Compound; Space group; System; Theory; Remark; Result
glassy IWO (In:W = 63:37); -; -; ML-r2SCAN with HSE06's shift; "a learned potential made the glass; this method failed a lab check"; estimated Tauc band gap 3.72 eV
Ru3Sn deposited on amorphous SiO2; -; -; ML-r²SCAN; "a learned potential made the glass; this method failed a lab check"; effective work function (EWF) 4.39 eV
Pt(001) in contact with Si-terminated CoSi(111) (FeSi structure); -; -; ML-r2SCAN+rVV10; this method failed a lab check; interfacial work of separation 4.30 J m-2
iridium copper arsenide (IrCuAs2); #225; -; ML-GGA-PBEsol; -; electron-phonon resistivity at 300 K 39.6 μΩ-cm
Sr2HfTiGa3Cu5; #8; -; ML-r²SCAN; -; elastic shear modulus 39.4 GPa
HfNb5Mo6; P-3c1; -; ML-r2SCAN, from the Fermi surface; -; mean free-carrier plasma frequency ωpl 6.73 eV
gallium orthoniobate; #13; migration of the O vacancy, ion charge: -2, path: the easiest; ML-HSE06 on a learned potential's paths; -; migration energy 1.17 eV
In0.25Ga0.75As/InAs0.25P0.75 on GaP(001); -; -; ML-HSE06+SOC; this method failed a lab check; CBO (InAs0.25P0.75 relative to In0.25Ga0.75As) -0.24 eV
Th4Mg3Ta2Sn13Rh4; #6; (010) surface plane; ML-r²SCAN; -; specific surface energy 0.98 J m-2
β-Al0.5In0.25Ga1.25O3–β-(In0.25Ga0.75)2O3 heterointerface grown on β-Ga2O3(010); -; -; an ML model of a dielectric-dependent hybrid+SOC; this method failed a lab check; CBO (β-In0.5Ga1.5O3 relative to β-Al0.5In0.25Ga1.25O3) -0.72 eV
Si27Sb5Mo12; #115; (001) surface plane; ML-r²SCAN; -; ΔE_F* (r2SCAN) -0.44 eV
glassy strontium yttrium silicon oxide (Y/(Sr+Y+Si) = 0.4, Si/(Sr+Y+Si) = 0.15); -; -; an ML model of a learned potential; -; density 4.41 g/cm³
Zr; P63/mmc; dilute Sn solute; ML-r²SCAN; -; enthalpy of solution from the pure element -1.29 eV
rubidium tantalate; #227; -; ML-HSE; -; estimated energy gap 4.52 eV
SrScAl3Pt6O19; #6; (10-1) surface plane; ML-r²SCAN; -; specific surface energy 1.58 J m-2
tin magnesium chromium oxide (SnMgCrO5); #14; -; ML-HSE; -; estimated energy gap 2.37 eV
Sc2Te2S; P21/m; -; ML-r²SCAN; -; intraband plasma frequency 1.10 eV
glassy bismuth tungsten oxide (W/(Bi+W) = 0.41); -; -; ML-r2SCAN+rVV10; a learned potential made the glass; energy of formation ΔEf -1.86 eV per atom
amorphous Sb66S34; -; -; ML-r2SCAN with HSE06's shift; "a learned potential made the glass; this method failed a lab check"; estimated Tauc band gap 0.48 eV
Mn3Nb deposited on amorphous HfSiO4; -; -; ML-r²SCAN; "a learned potential made the glass; this method failed a lab check"; effective work function (EWF) 4.16 eV
BaAl10B2O19; Pnma; -; ML-r²SCAN; -; estimated energy gap 5.91 eV
Ca2CoWO6; P-1; (011) surface, from the bulk band edges; ML-HSE; -; ionization potential (IP) 4.91 eV
copper indium selenide (CuIn3Se5); #1; neutral Cu vacancy, Cu-rich; ML-r2SCAN+rVV10; -; ΔEf 0.68 eV
P-6m2 InSe(0001) on Pnma MoO3(100); -; -; ML-r2SCAN+rVV10 with HSE06 band edges; -; VBO (InSe relative to MoO3) 2.96 eV
Rb2Hf3As9Se12; P3m1; -; ML-r²SCAN; -; K0 17.5 GPa
Ge5O4N4; #29; (100) surface plane; ML-r²SCAN; -; specific surface energy 1.47 J m-2
NbAl3 on Si(001), with segregated Mg; -; -; ML-r2SCAN with HSE06 band edges; this method failed a lab check; Ec − EF at the interface 0.35 eV
AgY2AsS2; #119; (001) surface plane, from the bulk band edges; ML-r2SCAN+rVV10; -; ionization potential (IP) 4.91 eV
Cu2FeGeTe4; #121; (001) surface plane; ML-r²SCAN; -; specific surface energy 0.34 J m-2
Zr6FeNi2; P-62m; -; ML-r²SCAN; -; intraband plasma frequency 2.75 eV
Sc7Ga(AsO4)8; #121; -; ML-r²SCAN; -; elastic shear modulus 75 GPa
cesium copper sulfide (CsCuS); #63; at 300 K; ML-r²SCAN; -; lattice thermal conductivity without isotope scattering 1.18 W/(m·K)